# Predictions of a model fitted to DFT for real and hypothetical materials (not calculations)

[ML-r2SCAN] Hf3Cu/a-ZrO2 gate stack (remark: a learned potential made the glass): unrelaxed work of separation = 4.21 J m-2
[ML-r2SCAN] CoReV2 [P4_2/mmc, tetragonal]: bulk modulus = 250 GPa
[ML-r2SCAN] SnTiTeO6 [P312]: bulk modulus = 157 GPa
[ML-r2SCAN] MoZr3N6 [Ia-3, cubic], (111) facet: surface energy σ = 1.07 J m-2
[ML-HSE06] WMgBa2O6 [Fm-3m, cubic], C-for-O substitution (CO) (remark: further charges may be stable): (0/-) thermodynamic transition level above the valence band edge = 2.85 eV
[ML-r²SCAN with HSE06's shift] amorphous GeSbSe (atomic ratio Ge:Sb:Se = 33:8:59) (remark: a learned potential made the glass; this method failed a lab check): predicted E_Tauc = 1.32 eV
[ML-r2SCAN] CrTa4 [I4/m, tetragonal]: bulk modulus = 195 GPa
[ML-PBEsol+U] RuAlO4 [P2_1/c, monoclinic]: clamped-ion dielectric permittivity ε(∞) = 12.0
[ML-r2SCAN] FeScAs [Pnma, orthorhombic], (112) facet: work function φ = 3.85 eV
[ML-r2SCAN] GaNb4C3 [P6_3/mmc, hexagonal]: room-temperature resistivity = 37.1 micro-ohm cm
[ML-r²SCAN+U+rVV10] IrNiCl5 [P-1, triclinic]: predicted E_gap = 1.55 eV
[ML-r²SCAN+rVV10] ZnIr4Sc3 [P4/mmm, tetragonal], (113) facet: work function φ = 4.04 eV
[ML-HSE06] Fr3MgH5 [I4/mcm], Sr substitutional on Fr (remark: further charges may be stable): (0/-) thermodynamic transition level above the valence band edge = 3.37 eV
[ML-r²SCAN+rVV10 with HSE06 band edges] tetragonal MgSiAs2 (101) with a L12 VRh3 (100) overlayer (remark: this method failed a lab check): Schottky barrier to the conduction band = 0.88 eV
[ML-r2SCAN] Ti4GaSbO12 [P4/nbm, tetragonal]: predicted E_gap = 2.15 eV
[ML-r²SCAN+rVV10 with HSE06 band edges] Ag (001) on LiTaO3 (10−10): Schottky barrier to the conduction band = 1.36 eV
[ML-r²SCAN+rVV10] vacancy-ordered double perovskite NbCs2Cl6: hole eff. mass = 11.0 m0
[ML-r2SCAN] amorphous CoTiB (atomic ratio Co:Ti:B = 53:9:38) (remark: a learned potential made the glass): formation energy per atom = -0.16 eV/atom
[an ML model of a dielectric-dependent hybrid + SOC] NaSbO3–CaSn0.25Zr0.75O3 heterointerface, strained to NaSbO3 (001) (remark: this method failed a lab check): band offset CBM(second layer) − CBM(first layer) = 3.15 eV
[ML-r2SCAN] amorphous Y79Si21 oxynitride with 43% N (remark: a learned potential made the glass): dielectric constant κ (static) = 18.8
[ML-r2SCAN] GeSi11C12 [P-4m2, tetragonal]: isotope-pure κph at T = 300 K, averaged over directions (BTE, r2SCAN) = 303 W/(m K)
[ML-DD-RSH-CAM] Cu2MgGeTe4 [I-42m], N on Te's site (remark: further charges may be stable): (0/-) thermodynamic transition level above the valence band edge = 0.05 eV
[an ML model of a learned potential] amorphous Si–Y–Ti–O (20.8 at.% Si, 11.3 at.% Y, 3.2 at.% Ti and 64.8 at.% O): ρ = 3.29 g/cm3
[ML-r²SCAN+rVV10] amorphous Al57B24Ca19 oxide (remark: a learned potential made the glass): formation energy per atom = -3.11 eV/atom
[ML-r²SCAN+rVV10] hexagonal C (0001) on top of cubic RuSe2 (100) (remark: this method failed a lab check): work of separation = 0.35 J m-2
[ML-r²SCAN+rVV10] CsK2UP2S7 [P2/m]: hole eff. mass = 23.0 m0
[ML-r²SCAN with HSE06 band edges] ZrNi3 on β-Ga2O3(001) (remark: this method failed a lab check): Schottky barrier to the conduction band = 0.13 eV
[ML-r2SCAN] Ba5ThIn6 [Immm]: bulk modulus = 29.2 GPa
[ML-r²SCAN+rVV10] AuRhBrClF2 [C2/m, monoclinic]: hole eff. mass = 1.42 m0
[ML-r²SCAN+rVV10] Ga2Ge3Te6Se4 [I-42d] (remark: without LO-TO splitting): highest Γ-point phonon frequency = 277 cm⁻¹
[ML-r²SCAN+rVV10] amorphous S86Ba12Ti2 oxide (remark: a learned potential made the glass): tensile modulus = 38.3 GPa
[ML-r²SCAN+rVV10] AuCu3In3Al3Sr8 [R3m, rhombohedral], (11-20) facet: work function φ = 2.69 eV